Surrogate-model predictions

{"compound": "α-quartz SiO2", "system": "complex of a Fe atom at an interstitial site and an extra, interstitial K atom", "method": "ML-estimated HSE06", "pair binding energy (Fe_i(0) + K_i(-1) → Fe_i–K_i(-1)) [eV]": 0.83}
{"compound": "ZnTe", "space_group": "F-43m", "system": "single Mo atom replacing Zn immediately neighbouring substitutional W on the Zn site", "method": "ML-predicted HSE06", "pair binding energy (Mo_Zn(0) + W_Zn(+1) → Mo_Zn–W_Zn(+1)) [eV]": 0.2}
{"compound": "NiSi", "space_group": "Pnma", "system": "F migration by the interstitial mechanism, orthorhombic", "method": "surrogate r2SCAN", "migration barrier [eV]": 0.54}
{"compound": "4H-SiC", "space_group": "P63mc", "system": "Mn occupying one C site in the first coordination shell of an extra Li atom between lattice sites", "method": "ML-HSE06", "remark": "shallow levels aren't counted", "+2/+1 level below the conduction band minimum [eV]": 2.09}